Learned estimates of DFT results:

| Formula | Symmetry | Case | Functional | Remark | Result |
|---|---|---|---|---|---|
| BaYO(BO₃) | P1̄, triclinic | - | ML-r²SCAN | - | electron effective mass m* 0.74 mₑ |
| Hf₆PdSe₂ (hafnium palladium selenide) | P6̄2m, hexagonal | (112̄1)-oriented surface | ML-r²SCAN+rVV10 | - | workfunction 3.83 eV |
| YAg₂GaS₄ (yttrium silver gallium sulfide) | P1, triclinic | neutral vacant sulfur site (Va_S), S-rich | ML-r²SCAN+rVV10 | - | E_f 2.24 eV |
| TiTe₃Se₃SO₁₆ | P1̄, triclinic | - | ML-r²SCAN+rVV10 | - | electron effective mass m* 3.8 mₑ |
| Fd-3m YIr2(100) on R-3m RbSmSe2(11-20) | - | - | ML-r²SCAN+rVV10 with HSE06 band edges | this method failed a lab check; 4f levels left out | n-type SBH 0.63 eV |
| Th₂InGe₃PtAu₃ | P2₁/m, monoclinic | - | ML-r²SCAN, quasi-harmonic to first order | - | αV/3 at 300 K (r2SCAN) 12.6 10⁻⁶/K |
| body-centered tetragonal In | - | single zinc impurity atom | ML-r²SCAN | - | solution energy E_sol (elemental solute reference) 0.41 eV |
| CdInPSe | R3m, rhombohedral | tin replacing indium (Sn_In) | ML-r²SCAN+rVV10 with HSE06 band edges | further charges may be stable | (+/0) level relative to the valence band maximum 1.34 eV |
| CaAc₃Hf₇FeO₂₁ | Pmn2₁, orthorhombic | - | ML-r²SCAN+U and HSE06 | - | electronic contribution to the dielectric constant 4.21 |
| CaAu₂Si (calcium gold silicide) | Cmcm, orthorhombic | - | ML-HSE | - | estimated electronic band gap 0.00 eV |
| MnAl3Co2RhS10 | C2 | - | ML-r²SCAN and r²SCAN+rVV10 | - | εs 11.6 |
| KAg₃Zn₂Cl₈ (potassium silver zinc chloride) | Cc, monoclinic | - | ML-r²SCAN | - | E_form -1.20 eV/atom |